Neural-network predictions for possibly hypothetical materials (not simulated directly):

ML-r2SCAN meta-GGA run on Y3Cd–amorphous SiO2 interface (remark: a learned potential made the glass) finished: unrelaxed work of separation = 3.06 J/m²